Machine-learning estimates, not calculations

We ran ML-estimated HSE06 on the nearest-neighbour configuration of one Na atom in an interstitial position and the P-on-Ge substitution in zinc-blende SiGe (an ordered alloy) and found that its pair binding energy for a Fermi level at the conduction band's bottom is 0.24 eV.

We ran ML-estimated HSE06 on substitutional Mg on the Hf site with Be substituting for Hf as its nearest neighbour in monoclinic HfO2 (P21/c) and found that its binding energy (attraction positive) for Be_Hf(0) + Mg_Hf(0) → Be_Hf–Mg_Hf(0) is 1.46 eV.

When the Ag_Si-Cu_i pair in silicon is calculated with ML-predicted HSE06, the binding energy of the pair in charge state 0 is 0.99 eV.

We ran estimated HSE06 on the 1NN complex of Li occupying one Si site with a single K interstitial in α-quartz SiO2 (P3221) and found that its binding energy (positive if they attract) (Li_Si(0) + K_i(+1) → Li_Si–K_i(+1)) is 1.83 eV.